ML-r2SCAN gives Ti4Nb2V2SnHg (space group C2) a mean sound speed of 2.89 km/s.
ML-r2SCAN predicts that orthorhombic AgScO₂ (space group #33) has a mean sound speed of 2.02 km/s.
ML-r2SCAN predicts that monoclinic La₂Mo₂Ga₂C (space group #12) has a mean sound speed of 2.85 km/s.
ML-r2SCAN gives CaCuScTeS2 (space group P-3m1) a mean sound speed of 2.98 km/s.
ML-r2SCAN predicts that hexagonal Sc₃PdCu₂Al₃ (space group #189) has a mean sound speed of 3.38 km/s.
ML-r2SCAN gives orthorhombic Rh₄Mn₃In (space group #47) a mean sound speed of 3.20 km/s.
ML-r2SCAN predicts that monoclinic Ca₂Si₃PdP₄ (space group #12) has a mean sound speed of 3.66 km/s.
ML-r2SCAN gives monoclinic Ta₂Pd₃Ba₂ (space group #12) a mean sound speed of 1.73 km/s.
ML-r2SCAN predicts that orthorhombic Pt₂CuGe (space group #63) has a mean sound speed of 2.05 km/s.
ML-r2SCAN gives PrMgZn2SbSeO5 (space group P-1) a mean sound speed of 2.83 km/s.
ML-r2SCAN gives tetragonal Sc₂FeInC (space group #123) a mean sound speed of 4.04 km/s.
ML-r2SCAN predicts that cubic KZn₂ (space group #227) has a mean sound speed of 2.22 km/s.
ML-r2SCAN predicts that LaYCu2O2S2 (space group P4mm) has a mean sound speed of 2.80 km/s.
ML-r2SCAN+rVV10 predicts that C12H12N4O7 (space group P21) has a mean sound speed of 2.17 km/s.
ML-r2SCAN gives tetragonal FeHfZr₂Te (space group #115) a mean sound speed of 2.83 km/s.
ML-r2SCAN predicts that Sr2Mn2GeSi (space group P4mm) has a mean sound speed of 3.06 km/s.
ML-r2SCAN gives orthorhombic Pd₆MgRh (space group #65) a mean sound speed of 2.62 km/s.
ML-r2SCAN predicts that rhombohedral Pd₇Pt₆Cu₁₉ (space group #166) has a mean sound speed of 2.45 km/s.
ML-r2SCAN+U+rVV10 predicts that trigonal C₄H₆ZnO₆ (space group #145) has a mean sound speed of 2.77 km/s.
ML-r2SCAN gives BaCa2Nb2SiO8 (space group P-1) a mean sound speed of 4.23 km/s.
ML-r2SCAN+rVV10 gives monoclinic Ag(C₄H₄Nb₂)(NbO₂) (space group #15) a mean sound speed of 2.61 km/s.
ML-r2SCAN gives trigonal Ca₃Ag₂Si₄ (space group #152) a mean sound speed of 3.44 km/s.
ML-r2SCAN+U gives orthorhombic Nd₂SrO₄ (space group #64) a mean sound speed of 3.04 km/s.
ML-r2SCAN+rVV10 predicts that orthorhombic SrGaAsS₄ (space group #62) has a mean sound speed of 2.37 km/s.